Values estimated by a neural network for possibly hypothetical materials (not simulated directly)

When monoclinic Y3PuBe3Ge8Ru28 [P2/m, no. 10] is calculated with ML-LDA, the formation energy is -0.23 eV/atom.
When rhombohedral Mg3ScAl8 [R3m, no. 160] is calculated with ML-r²SCAN, the formation energy is -0.14 eV/atom.
We ran ML-r2SCAN+rVV10 on trigonal P3SeCl7 [P3m1, no. 156] and found that its formation energy is -0.64 eV/atom.
We ran ML-PBEsol on tetragonal CaIr2GaAs [P4/nmm, no. 129] and found that its formation energy is -0.64 eV/atom.